Predictions of a model fitted to DFT (not first-principles results).

crystal & symmetry & method & compression modulus [GPa] \\
\hline
Mg3SiPN5 & I-42m & ML-r2SCAN & 178 \\
palladium diselenide & P-3m1, no. 164 & ML-r2SCAN & 49 \\